Values estimated by a neural network for known or invented materials:

Crystal & Symmetry & Functional & Remark & Result \\
\hline
amorphous Cu41Fe22Zr19Nb18 & - & ML-r2SCAN & a learned potential made the glass & ρ 8.01 g/cc \\
V10ZnCd8Ge & P4/mmm & ML-r2SCAN & - & bulk modulus K 92 GPa \\